Machine-learning estimates, not calculations

Ni(100) with a Ni$_3$N(0001) overlayer; ML-predicted r2SCAN+rVV10; work of separation: 4.5 J/m²
Nb$_3$Sn(100) with a HfGe$_2$(001) overlayer; ML-predicted r2SCAN+rVV10; work of separation: 2.9 J/m²
Hf$_3$Te$_2$(001) with an YNi$_2$(110) overlayer; ML-predicted r2SCAN+rVV10; work of separation: 1.6 J/m²
Ga$_2$Se$_3$(010) with a NiSb$_2$(010) overlayer; ML-predicted r2SCAN+rVV10 (remark: this method failed a lab check: work of separation); work of separation: 0.9 J/m²
SrTiN$_2$(001) with a TaN(11$\bar{2}$0) (P$\bar{6}$2m) overlayer; ML-predicted r2SCAN+rVV10 (remark: this method failed a lab check: work of separation); work of separation: 1.3 J/m²
Sm(0001) with a Nb$_3$B$_4$(001) overlayer; ML-predicted r2SCAN+rVV10; work of separation: 3.2 J/m²
Cd(10$\bar{1}$1) with a BaPd(010) overlayer; ML-predicted r2SCAN+rVV10; work of separation: 1.4 J/m²
F-43m ScNiBi(100) on I4/mmm Ca4As2O(001); ML-predicted r2SCAN+rVV10; work of separation: 1.6 J/m²
R-3m RbLaO2(10-14) on Cmc21 HfGeTe4(010); ML-predicted r2SCAN+rVV10; work of separation: 0.4 J/m²
Sr(111)/SrMoO$_4$(001); ML-predicted r2SCAN+rVV10 (remark: this method failed a lab check: a work of adhesion's change between two substrates); work of separation: 0.9 J/m²
Fm-3m Pt(100) on I4/mcm Fe2B(001); ML-predicted r2SCAN+rVV10; work of separation: 5.2 J/m²
YAlO$_3$(100) with a ScAlO$_3$(100) overlayer; ML-predicted r2SCAN+rVV10; work of separation: 3.8 J/m²
AuSn(10$\bar{1}$1) with a TmIn$_3$(110) overlayer; ML-predicted r2SCAN+rVV10; work of separation: 2.1 J/m²
Nb$_2$AlC(0001) with a Hf$_2$Si(001) overlayer; ML-predicted r2SCAN+rVV10; work of separation: 4.3 J/m²
Fm-3m Ag(100) on P63/mmc Zr3Al3C5(0001); ML-predicted r2SCAN+rVV10; work of separation: 2.4 J/m²
Sb(0001) on PbF2(111) (fluorite structure); ML-predicted r2SCAN+rVV10 (remark: this method failed a lab check: a work of adhesion's change between two substrates); work of separation: 0.3 J/m²